# Output of a DFT surrogate for known or invented materials

| Compound | Space group | Case | Theory | Defect formation energy E_form of a closely spaced antisite pair [eV] |
|---|---|---|---|---|
| AsPd | Pnma | As and Pd on each other's sites, charge: 0 | ML-r²SCAN | 1.96 |
| RhTe2 | #14 | pair of Te_Rh and Rh_Te antisite defects, charge: 0 | ML-r²SCAN | 3.74 |